Q: What does ML-DFT-HSE06 give for a Cl-for-S substitution in hafnium disulfide (HfS₂) [Fd3̄m] (remark: further charges may be stable)?
A: The charge-state transition level (+/0) referenced to the VBM is 1.40 eV.